Estimates for ideal, clean interfaces

We ran ML-estimated r2SCAN+rVV10 on I4/mmm MoSi2(110)/P2_12_12_1 BaGeO3(001) (remark: this method failed a lab check: work of separation) and found that its work of separation is 0.9 J/m².

We ran ML-estimated r2SCAN+rVV10 on Cmce CoGe2(111)/Pnma SnSe(100) (remark: this method failed a lab check: work of separation) and found that its work of separation is 0.6 J/m².

When P4_2/mnm RuO2(101)/P6_3/mmc Sr(10-10) is calculated with ML-estimated r2SCAN+rVV10, the work of separation is 3.1 J/m².

We ran ML-estimated r2SCAN+rVV10 on Pm-3m Ba3SnO(111)/F-43m AlAs(111)A (remark: this method failed a lab check: work of separation) and found that its work of separation is 1.7 J/m².